Calculated results with some random noise added

{"formula": "zircon (ZrSiO₄)", "case": "fluorine-nitrogen pair (F_O–N_O)", "xc": "approximate HSE", "remark": "the host may rearrange around F_O–N_O(-2); the host may rearrange around F_O(-1)", "Eb for (F_O-N_O)′′ formed from F_O′ + N_O′ (positive if bound) [eV]": 0.21}
{"formula": "indium gallium zinc oxide InGaZnO₄", "sg": "P2/m, #10", "case": "silicon-hydrogen pair (Si_Ga–Hᵢ), atomically ordered alloy", "xc": "approximate HSE", "Eb for EF at the VBM (positive if bound) [eV]": -0.43}
{"formula": "4H-SiC", "sg": "P63mc", "case": "P on C's site next to a vacancy of C", "xc": "approximate HSE", "Eb for neutral pair from neutral constituents (positive if bound) [eV]": 1.33}
{"formula": "α-quartz SiO2", "sg": "P3221", "case": "Al on Si's site next to interstitial F", "xc": "approximate HSE", "remark": "Al_Si–F_i can rearrange into a lower defect; F_i can rearrange into a lower defect", "Eb for EF at midgap (positive if bound) [eV]": -1.08}